## Ge₀.₉₀₆₂₅Si₀.₀₉₃₇₅/Ge₀.₉₆₈₇₅Si₀.₀₃₁₂₅ on a (110) GaAs substrate
ML-HSE06 + spin-orbit coupling results
remark: this method failed a lab check
hole barrier from the first layer into the second layer: -0.05 eV

## In₀.₉₃₇₅Al₀.₀₆₂₅As₀.₈₇₅Sb₀.₁₂₅/AlSb₀.₆₂₅As₀.₃₇₅ on a (001) AlP substrate
ML-HSE06 + spin-orbit coupling results
remark: this method failed a lab check
hole barrier from the first layer into the second layer: 0.12 eV